Compound  Symmetry  System  Theory  Remark  Result
crystalline Au3Mo on amorphous HfO2  -  -  ML-DFT-r2SCAN  a learned potential made the glass  rigid work of separation 1.3 J m⁻²
Hf₀.₅Al₀.₂₉Ge₀.₂₁O₁.₈₅₅ glass  -  -  ML-DFT-r2SCAN  a learned potential made the glass  zero-frequency dielectric constant 14
H₆N₄₂W₅₂ glass (ρ = 2.559 g/cm³)  -  -  ML-r²SCAN+rVV10  a learned potential made the glass  formation energy 0.0 eV/atom
SiYMgBaOxNy glass (Si:Y:Mg:Ba = 51:19:18:12, O:N = 80:20)  -  -  ML-r²SCAN+rVV10  a learned potential made the glass  elastic modulus 95 GPa
C17H10Br2O4S  P-1  -  ML-DFT-HSE06  -  optical dielectric constant 3.1
Pt₂Ca₅O₉  P321, #150  Ca-on-Pt antisite (Ca_Pt)  ML-r²SCAN with HSE06 band edges  further charges may be stable  (−/0) charge transition level above the VBM 0.6 eV
amorphous Si64H21B7O8 at 1.870 g/cm³  -  -  ML-r²SCAN+rVV10  a learned potential made the glass  elastic modulus 62 GPa
NbCrO₅  P2₁/c, #14  (100) face  ML-DFT-r2SCAN  -  ionization potential 7.1 eV
Ag₄Cr₂MgCaO₁₀  Pm, #6  -  ML-DFT-r2SCAN  -  formation energy -1.6 eV/atom
CuZn3O3  Cmc21  -  ML-DFT-r2SCAN  -  predicted band gap 0.0 eV
Ca3SiN3H  C2/c  -  ML-DFT-r2SCAN  -  shear modulus 51 GPa
FrTlAs  P-1  -  ML-r²SCAN+rVV10  -  unscreened plasma frequency 0.6 eV
Au host with Ni solute at T = 600 K  -  -  ML-DFT-r2SCAN  -  ΔG_seg (bulk → GB) -0.2 eV
Sc₂YN₃  P3̄m1, #164  -  ML-DFT-HSE06  -  optical dielectric constant 9
Ge₁₈S₇Te₇₅ glass  -  -  ML-DFT-HSE06  a learned potential made the glass  predicted E_g excluding tail states 1.3 eV
ZnCu₂SiSe₂S₂  C2, #5  Si-site Nb (Nb_Si)  ML-r²SCAN with HSE06 band edges  further charges may be stable  (−/0) charge transition level above the VBM 1.7 eV
Mo(110) on MgB2(10−11) (aluminium diboride structure)  -  -  ML-r²SCAN+rVV10  this method failed a lab check  work of separation W_sep 3.8 J m⁻²
Sr8GaAl2  C2/m  -  ML-DFT-r2SCAN  -  unscreened plasma frequency 1.5 eV
interface of Ge₀.₅₃₁₂₅Si₀.₄₆₈₇₅ with Ga₀.₉₃₇₅In₀.₀₆₂₅As, strained to Si₀.₇₅Ge₀.₂₅ (001)  -  -  ML-HSE06+SOC  this method failed a lab check  conduction-band edge of In₀.₀₆₂₅Ga₀.₉₃₇₅As above that of Si₀.₄₆₈₇₅Ge₀.₅₃₁₂₅ 0.1 eV
film of Pb (001) on CdF₂ (110)  -  -  ML-r²SCAN+rVV10  this method failed a lab check  work of separation W_sep 0.7 J m⁻²
Ti₄PdNi₃  Pm, #6  -  ML-DFT-r2SCAN  -  shear modulus 46 GPa
Fm-3m InTe(111) on C2/m NbSb2(001)  -  -  ML-r²SCAN+rVV10  this method failed a lab check  work of separation W_sep 1.7 J m⁻²
PdCaSeO₆  P312, #149  -  ML-DFT-r2SCAN  -  optical dielectric constant 5.0
Cu₃K₂CsAs₂  R3̄m, #166  -  ML-r²SCAN+rVV10  -  hole effective mass m_p* 0.9 mₑ